Surrogate-model predictions

With ML-estimated HSE06, we obtain for the Mg_Ge-Sn_Ge complex in quartz-type GeO2 a defect-pair binding energy for Mg_Ge(+1) + Sn_Ge(0) → Mg_Ge–Sn_Ge(+1) of 0.73 eV.

Calculations on substitutional Cd on the In site paired with Ga at an interstitial site at nearest-neighbour distance in CuAu-I ordered InGaAs2 (space group P-4m2) (an ordered alloy) with surrogate HSE06 yield an association energy for Cd_In(-1) + Ga_i(+3) → Cd_In–Ga_i(+2) of 1.32 eV.

Calculations on a complex of C replacing a Ga atom and Li on the Ga site in beta-Ga2O3 (space group C2/m) with ML-estimated HSE06 yield a binding energy (positive if they attract) (Fermi level at mid-gap) of 1.4 eV.

Calculations on a complex of the Ga vacancy and an extra, interstitial Na atom in wurtzite GaN with surrogate HSE06 yield a reaction energy gain for v_Ga(0) + Na_i(+1) → v_Ga–Na_i(+1) of 1.01 eV.

Calculations on a complex of C substituting for O and a K atom at an interstitial site in wurtzite ZnO (space group P63mc) with ML-predicted HSE06 yield an energy gain upon C_O(+2) + K_i(+1) → C_O–K_i(+3) of -0.45 eV.

Calculations on the nearest-neighbour configuration of substitutional Si on the Hf site and Ga occupying one Zr site in Hf0.5Zr0.5O2 in hafnia's polar orthorhombic form, with Hf and Zr in alternate (001) planes with ML-predicted HSE06 yield a stabilization energy of the pair in Ga_Zr(-1) + Si_Hf(+1) → Ga_Zr–Si_Hf(0) of 0.62 eV.

With estimated HSE06, we obtain for iodine substituting for arsenic beside boron on the gallium site in zinc-blende GaAs a binding energy with the Fermi level at the valence band's top of 0.02 eV.

With estimated HSE06, we obtain for a N_O substitution paired with interstitial Ni in monoclinic HfO2 a fixed-charge binding energy for N_O(+1) + Ni_i(+2) → N_O–Ni_i(+3) of 0.44 eV.

Calculations on an O atom at an interstitial site beside Li replacing an Al atom in α-Al2O3 with ML-predicted HSE06 yield a binding energy for all-neutral constituents of 2.15 eV.

With estimated HSE06, we obtain for Ba on Zr's site next to interstitial F in monoclinic ZrO2 (space group P21/c) a binding energy of the -3 complex of 0.47 eV.

With estimated HSE06, we obtain for the P_In-V_O complex in bixbyite In2O3 a E_B (neutral) of 1.11 eV.

With estimated HSE06, we obtain for the Ti_Al-Co_i pair in zinc-blende AlAs a binding energy (positive if they attract) (Ti_Al(+1) + Co_i(+1) → Ti_Al–Co_i(+2)) of -0.26 eV.

Calculations on a nearest-neighbor pair of a V_Si vacancy and substitutional Sn on the Si sublattice in alpha-quartz SiO2 with ML-HSE06 yield a charge-conserving binding energy for Sn_Si(0) + v_Si(-2) → Sn_Si–v_Si(-2) of 1.91 eV.

With ML-estimated HSE06, we obtain for Cu on the Hf site next to interstitial N in HfSiO4 (space group I41/amd) a binding energy of the -3 complex of 0.84 eV.

Calculations on a complex of an extra, interstitial iron atom and interstitial sodium in α-SnO (space group P4/nmm) with ML-estimated HSE06 yield a fixed-charge binding energy for Fe_i(+1) + Na_i(+1) → Fe_i–Na_i(+2) of -0.09 eV.

With ML-predicted HSE06, we obtain for the Zr_Si-C_i pair in beta-Si3N4 (space group P63/m) an equilibrium binding energy at the valence band's top of 0.7 eV.